formula	space group	system	theory	remark	result
Sr2GeO4	I4/mmm	Al on Ge's site	ML-HSE06 hybrid DFT	further charges may be stable	transition level above valence band (+1/0) 0.34 eV
Ti6C2O3N	C2/m	neutral V_{O} center, O-rich	ML-r2SCAN meta-GGA	-	formation energy 5.05 eV
CuSc11O16	P2/m	-	ML-r2SCAN+U	-	estimated band gap 1.42 eV
NaPaAs2	R-3m	-	ML-r2SCAN meta-GGA	without LO-TO splitting	highest zone-center phonon frequency 206 cm⁻¹
amorphous Ge84Pd16 oxide	-	-	ML-r2SCAN+rVV10	a learned potential made the glass	Young's modulus 45.1 GPa
La10ZnSc9O30(101)	C2/m	-	ML-RPBE	-	adsorption energy of O by RPBE 1.79 eV
amorphous Si29Se65Te6	-	-	ML-r2SCAN with HSE06's shift	a learned potential made the glass; this method failed a lab check	estimated Tauc gap 2.11 eV
AgInP2Se6	P-31c	As_{Se} center	ML-r2SCAN+rVV10 with HSE06 band edges	further charges may be stable	transition level above valence band (0/-1) 0.85 eV
ordered YLuSe0.5S0.5	R-3m	-	ML-r2SCAN+D4	-	formation energy -1.38 eV per atom
Sc4Hf3O12	P1	H_{i} center	an ML model of the study of a defect (r2SCAN, against HSE06's band edges)	further charges may be stable	defect's formation energy in mid-gap, under the growth that favours it 0.93 eV
MgIn2GeAs4	I-42m	-	ML-r2SCAN meta-GGA	-	estimated band gap 0.67 eV
amorphous Sb30Te70	-	-	ML-r2SCAN+D3	a learned potential made the glass	formation energy 0.02 eV/atom